Within ML-r²SCAN+rVV10, amorphous Si84B7Al5Y4 oxynitride with 40% N (remark: a learned potential made the glass) is found to have a mean coordination of the cations of 4.0.